(100)-oriented Cs₃KC₂N₄ surface (P1̄)
functional: ML-r2SCAN
ionisation energy: 2.79 eV